# Approximate values from a learned model for real and hypothetical materials

We ran ML-r2SCAN on strontium silver fluoride (Sr5Ag2F12) (space group C2/m, No. 12) and found that its modulus of rigidity is 20.9 GPa.